ML-r²SCAN predicts that a-HfO2 with an InPt overlayer (remark: a learned potential made the glass) has a work of adhesion W_ad for rigid separation of 0.90 J m⁻².
ML-r2SCAN with HSE06 band edges predicts that YAu on O-terminated diamond(110) (remark: this method failed a lab check) has a Φ_Bn of 3.77 eV.